ML-HSE06 + SOC predicts that AlGaAs (Al fraction 0.625)/InGaP (In fraction 0.5625), strained to GaAs (001) (remark: this method failed a lab check) has an electron barrier from the first layer into the second of -0.2 eV. ML-DFT (r2SCAN) gives melt-quenched amorphous Si-Sr-B-O-N (cation ratio Si:Sr:B = 65:20:15, N/(N+O) = 0.5) (remark: a learned potential made the glass) a static dielectric constant of 8. ML-DFT (r2SCAN) predicts that Th<sub>6</sub>Zr<sub>3</sub>Pb<sub>3</sub>ClO<sub>7</sub> in R-3, #148 (remark: without LO-TO splitting) has a highest zone-center phonon of 476 cm-1. ML-DFT (r2SCAN) predicts that Cs<sub>10</sub>K<sub>5</sub>In<sub>3</sub>O<sub>12</sub> in Pmmn, #59 has a static dielectric constant of 12. ML-DFT (r2SCAN) gives SrAgSb in Pnma, #62 (at 300 kelvin) an isotopically pure lattice thermal conductivity of 0.9 W/(m K). an ML model of a dielectric-dependent hybrid + SOC gives β-(Al<sub>0.375</sub>Ga<sub>0.625</sub>)<sub>2</sub>O<sub>3</sub>/β-Al<sub>0.25</sub>In<sub>0.25</sub>Ga<sub>1.5</sub>O<sub>3</sub>, strained to β-Lu<sub>2</sub>O<sub>3</sub> (−201) (remark: this method failed a lab check) a hole barrier from the first layer into the second of -0.1 eV. ML-DFT (r2SCAN) gives TaPt3 on ZnO(000-1) an interface energy of 1.3 J/m². ML-DFT (r2SCAN) gives Cs<sub>3</sub>VPt<sub>2</sub>O<sub>9</sub> in P6<sub>3</sub>/mmc, #194 a formation energy of -1.5 eV/atom. ML-r2SCAN+rVV10 predicts that Ge<sub>31</sub>Sb<sub>32</sub>Te<sub>4</sub>Pt<sub>2</sub> in P-43m, #215 has a shear modulus of 28 GPa. ML-DFT (r2SCAN) predicts that a neutral gallium vacancy (VGa) in Ga<sub>6</sub>Sn<sub>5</sub>C<sub>2</sub> in P-62m, #189 (μ_Ga at the Ga-rich limit) has a formation energy of 0.4 eV. ML-r2SCAN+rVV10 with HSE06 band edges predicts that monolayer PdSe2 on NbC(100) (remark: this method failed a lab check) has an electron barrier of 0.7 eV. ML-DFT (r2SCAN) gives ZrNbTc (171) in C2/m, #12 a work function of 4.1 eV. ML-r2SCAN+rVV10 with HSE06 band edges gives R-3m PtTe(0001) on Fm-3m SrS(100) (remark: this method failed a lab check) an electron barrier of 2.5 eV. ML-HSE06 + SOC predicts that HgMgTe (Hg fraction 0.625)/MgSTe (Te fraction 0.875), strained to CdTe (110) (remark: this method failed a lab check) has a hole barrier from the first layer into the second of 0.7 eV. ML-r2SCAN and r2SCAN+rVV10 gives SrMnGeS<sub>4</sub> in Ama2, #40 a static dielectric constant of 10. ML-r2SCAN with hybrid band edges predicts that amorphous Si0.5Ho0.5O1.5N0.17 on 4H-SiC (remark: a learned potential made the glass; this method failed a lab check; 4f levels left out) has an electron barrier of 1.5 eV. ML-hybrid DFT (HSE06) predicts that Rb<sub>3</sub>SbTe<sub>4</sub> in Pnma, #62 has an estimated band gap of 1.5 eV. ML-r2SCAN+rVV10 gives monolayer PtTe2 on RuAl(110) a unrelaxed work of separation of 1.9 J/m². ML-DFT (r2SCAN) predicts that La<sub>3</sub>SiSe<sub>2</sub>NO<sub>3</sub> in P-1, #2 has a static dielectric constant of 19. ML-DFT (r2SCAN) predicts that rubidium ozonide (RbO<sub>3</sub>) in I4/mcm, #140 has a shear modulus of 9 GPa. ML-r2SCAN+rVV10 predicts that a neutral nitrogen vacancy (VN) in Zr<sub>32</sub>N<sub>43</sub> in C2/m, #12 (μ_N at the N-rich limit) has a formation energy of -0.4 eV. ML-HSE06, on the structure from r2SCAN predicts that SrAc<sub>6</sub>Al<sub>5</sub>Ga<sub>3</sub>B<sub>2</sub>O<sub>25</sub> in R-3c, #167 has an electronic permittivity of 3.7. ML-DFT (r2SCAN) predicts that the CdTe(001)/Ti<sub>3</sub>Cu<sub>4</sub> interface has an interface energy of 0.2 J/m². ML-r2SCAN+rVV10 predicts that Ag<sub>2</sub>MnCl<sub>4</sub> in Pbca, #61 has an estimated band gap of 2.4 eV.